Estimated by a model fitted to DFT

GaN, Ta incorporated on the Ga sublattice neighboring Cu in an interstitial position | ML-estimated DFT-HSE06 | binding energy (positive if they attract) (Ta_Ga(0) + Cu_i(+1) + e⁻ → Ta_Ga–Cu_i(0)) 1.22 eV